Estimates, from a fitted model

Actually the ML-estimated formation enthalpy of FeN$_{0.3}$Sb$_{0.7}$ is -0.02 eV/at..
Actually the ML-estimated formation enthalpy of InSb$_{3}$Tm$_{2}$ is -0.81 eV/at..